Estimates, from a fitted model

Table. ML-estimated T_m [K].
K3CrBr6 (potassium chromium bromide) | 838
Cs9Eu3CoI18Br2 | 802
Tl3AsO3 (space group R3m) | 681
Y2As (yttrium arsenide) | 2207
NbN0.8O0.2 | 2521
AgNCl4 | 351
lutetium(III) selenide (Lu2Se3) | 2003
Ge2WO5 | 1137
SbAu2 | 878
Eu9Mg38 | 898
NdLaO3 (neodymium lanthanum oxide) | 2478
IrI3 | 829
Cs3GdCl6 (cesium gadolinium chloride) | 1044
Li2Eu2Ta2MnO10 | 1741
SnBr5 (tin bromide) | 316
RhPrPt intermetallic | 1857
Tl2PtCl4 (thallium platinum chloride) | 653
In2CuSe3F | 1064
La3Ag9Sn2 intermetallic | 1224
Er26Rh8Ga9 | 1317
YAsF6 | 641
K2Li14Ti3O14 | 1291
BrO | 270
ferric iodide (FeI3) | 619